Crystal; Symmetry; Case; Functional; Remark; Result
Al₅Cu₅Y₂; Pmmm; -; ML-r2SCAN meta-GGA; -; estimated band gap 0.00 eV
Sc₀.₅Hf₀.₅O₁.₅N₀.₁₇ gate dielectric on Si; -; -; ML-r²SCAN with hybrid band edges; "a learned potential made the glass; this method failed a lab check"; electron barrier 1.34 eV
Ti2Mn5FeSbW4; I-4c2; -; ML-r2SCAN meta-GGA; -; formation energy 0.03 eV/atom
NaBi2NbO6; Pa-3; -; ML-HSE06 hybrid DFT; -; estimated band gap 4.16 eV
P21/c BaO2H2(001) on Ia-3 In2O3(100); -; -; ML-r²SCAN+rVV10 with HSE06 band edges; -; valence offset (film less substrate) -0.17 eV
IrV₃(41-50) slab; R-3m; -; ML-DFT (PBEsol); -; surface energy 3.46 J/m2
Al₀.₅Sc₀.₅O₁.₂₉N₀.₁₄ gate dielectric on 4H-SiC; -; -; ML-r²SCAN with hybrid band edges; "a learned potential made the glass; this method failed a lab check"; electron barrier 0.87 eV
FeN; F-43m; at a temperature of 300 K; ML-r²SCAN+U; -; isotopically pure lattice thermal conductivity 152 W/(m K)